| Compound | Space group | Theory | Result |
|---|---|---|---|
| orthorhombic SrCa₂Tb₄Mg₂S₁₁ | #28 | ML-HSE | electronic permittivity 5.3 |
| YScO3 | P63/mmc | ML-r²SCAN | electronic permittivity 4.0 |
| rhombohedral strontium orthoborate | #167 | ML-r2SCAN+U and HSE06 | electronic permittivity 2.8 |
| Ag15Hg(AsO4)(SeO4)3Te4 | R3 | ML-r²SCAN | electronic permittivity by r2SCAN 7.2 |
| triclinic Hg₃CdGa₂Te₂Cl₆ | #2 | ML-HSEsol | electronic permittivity 4.9 |
| hexagonal Ag₄PtW₂Au₂Se₁₂ | #194 | ML-r2SCAN and r2SCAN+rVV10 | electronic permittivity 9 |
| rhombohedral Sn₂P₂OsO₉F₇ | #146 | ML-HSE | electronic permittivity 2.7 |
| orthorhombic Ca₂MgTiO₅ | #44 | ML-HSE06, on the structure from r2SCAN+U | electronic permittivity 3.8 |
| tetragonal Sr₄HgF₁₀ | #87 | ML-r2SCANh | electronic permittivity 2.3 |
| rhombohedral MgMnZn₂O₁₀ | #166 | ML-r2SCAN+U+rVV10 and HSE06 | electronic permittivity 3.9 |
| Ta2BiBO8 | C2 | ML-HSE | electronic permittivity 4.7 |
| Y4Zr3O12 | P-1 | ML-r²SCAN | electronic permittivity 4.2 |
| RbBiMgTe3 | P21/m | ML-r2SCANh | electronic permittivity 7.1 |
| orthorhombic Sr₂MoO₄ | #61 | ML-HSE | electronic permittivity 4.7 |
| tetragonal RbZrIO₆ | #129 | ML-r²SCAN | electronic permittivity 3.5 |
| hexagonal rubidium tetraperoxotantalate | #182 | ML-HSE | electronic permittivity 2.5 |
| Mg2ZnO3 | Cc | ML-r²SCAN | electronic permittivity by r2SCAN 3.2 |
| trigonal ScAlN₂ | #152 | ML-r²SCAN | electronic permittivity 5.7 |
| orthorhombic Fr₆K₃AlGa₁₀F₄₂ | #19 | ML-HSE | electronic permittivity 2.1 |
| rhombohedral LiLa₂FeO₆ | #148 | ML-r2SCAN+U and HSE06 | electronic permittivity 5.7 |
| Cs2BaFe(CN)6 | Fm-3m | ML-HSE | electronic permittivity 2.6 |
| rhombohedral Mg₃CdSn₄O₁₂ | #155 | ML-HSE | electronic permittivity 3.7 |
| elpasolite Na₂LiAlH₆ | - | ML-r²SCAN | electronic permittivity 3.3 |
| rhombohedral Hf₃Ta₆Ga₂N₁₆ | #161 | ML-r²SCAN | electronic permittivity by r2SCAN 11 |
| hexagonal La₂SiTe₃Pb₂O₄ | #189 | ML-HSE | electronic permittivity 8 |
| monoclinic CsYPdO₄ | #5 | ML-r²SCAN | electronic permittivity by r2SCAN 4.6 |
| trigonal Sc₄Al₄Te₃SeO₂₄ | #143 | ML-HSE | electronic permittivity 3.8 |
| monoclinic V(BiF₃)₂(BiF₆)₂ | #14 | ML-r2SCAN+U+rVV10 and HSE06 | electronic permittivity 3.3 |
| monoclinic SrGd₂MgO₅ | #13 | ML-HSE | electronic permittivity 3.8 |
| trigonal La₃Ga₅ZrO₁₄ | #143 | ML-r²SCAN | electronic permittivity by r2SCAN 4.0 |
| trigonal K₂HfPb₅O₈ | #164 | ML-r2SCANh | electronic permittivity 4.5 |
| monoclinic LiNb₃Mo₂O₁₄ | #8 | ML-HSE06, on the structure from r2SCAN | electronic permittivity in HSE06 4.5 |